Estimates, from a fitted model

# ML-estimated band gap [eV]; ML-estimated Debye θ [K]
Hg₅Al₀.₀₄Ga₀.₉₆InSe₈ | 1.03 150
Cu₂Ge₂PtSe₆ | 1.09 220
CsCuPtO₃ | 1.11 210
EuSc₀.₉₅Fe₀.₀₅CuO₃ | 2.23 380
Co₂CuP₁₀O₁₀ | 2.09 470
In₂BP₂.₉₄V₀.₀₆O₁₂ | 5.00 450
CsLaHgO₃ | 3.38 200
Y₀.₆Lu₀.₄VO₄ | 3.66 440